Approximate values from a learned model for possibly hypothetical materials (not calculations):

We ran ML-DFT-r2SCAN on monoclinic Cd2Ca3P4 in C2/m, no. 12 and found that its Debye temperature of the mean phonon frequency is 350 K. We ran ML-DFT-r2SCAN on trigonal PtKH3 in P31c, no. 159 and found that its Debye temperature of the mean phonon frequency is 1386 K. When langasite-type TaAl3Ca3Si2O14 is calculated with ML-DFT-r2SCAN, the Debye temperature of the mean phonon frequency is 854 K. When orthorhombic Ca7Ta9Ge14IrS41 in Pnma, no. 62 is calculated with ML-r2SCAN+rVV10, the Debye temperature of the mean phonon frequency is 410 K. When Ba3Ca3Bi2N2 in P63/mmc is calculated with ML-r2SCAN+rVV10, the Debye temperature of the mean phonon frequency is 290 K. We ran ML-r2SCAN+rVV10 on SrLaAgS2Se in Cmcm and found that its Debye temperature of the mean phonon frequency is 270 K. We ran ML-r2SCAN+U on triclinic CoIn7V7SrO23 in P1, no. 1 and found that its Debye temperature of the mean phonon frequency is 644 K. When triclinic SrBa3Sb2O9 in P-1, no. 2 is calculated with ML-DFT-r2SCAN, the Debye temperature of the mean phonon frequency is 565 K. When rhombohedral Cs2TiBr6O18 in R-3, no. 148 is calculated with ML-DFT-r2SCAN, the Debye temperature of the mean phonon frequency is 664 K. When GdY3V4S16 in Cm is calculated with ML-DFT-r2SCAN, the Debye temperature of the mean phonon frequency is 436 K. When In3Se4S in P1 is calculated with ML-r2SCAN+rVV10, the Debye temperature of the mean phonon frequency is 271 K. When triclinic C14H32N6 in P-1, no. 2 is calculated with ML-DFT-r2SCAN, the Debye temperature of the mean phonon frequency is 2153 K. When CaCr2NiO8 in R-3 is calculated with ML-DFT-r2SCAN, the Debye temperature of the mean phonon frequency is 775 K. When GdInGe2O7 in C2/c is calculated with ML-DFT-r2SCAN, the Debye temperature of the mean phonon frequency is 717 K. When AgCuTiS3 in P21/m is calculated with ML-r2SCAN+rVV10, the Debye temperature of the mean phonon frequency is 375 K. When monoclinic OsInSr2O6 in P21/c, no. 14 is calculated with ML-DFT-r2SCAN, the Debye temperature of the mean phonon frequency is 586 K. When triclinic SrCa5Si6O18 in P-1, no. 2 is calculated with ML-r2SCAN+U, the Debye temperature of the mean phonon frequency is 867 K. We ran ML-DFT-r2SCAN on tetragonal GaLaZnO4 in I4mm, no. 107 and found that its Debye temperature of the mean phonon frequency is 582 K. When Zr6Ti3Ge2PbO24 in P-31m is calculated with ML-r2SCAN+U, the Debye temperature of the mean phonon frequency is 723 K. When orthorhombic MgNa2Br4 in Pnma, no. 62 is calculated with ML-r2SCAN+rVV10, the Debye temperature of the mean phonon frequency is 245 K. We ran ML-r2SCAN+U on rhombohedral BaCO3 in R-3c, no. 167 and found that its Debye temperature of the mean phonon frequency is 963 K. We ran ML-DFT-r2SCAN on monoclinic InBiBa3O6 in P21/c, no. 14 and found that its Debye temperature of the mean phonon frequency is 432 K. When Ca2Zn5Si8O22F2 in C2/m is calculated with ML-DFT-r2SCAN, the Debye temperature of the mean phonon frequency is 895 K. We ran ML-DFT-r2SCAN on monoclinic InCuSeS in Cc, no. 9 and found that its Debye temperature of the mean phonon frequency is 311 K.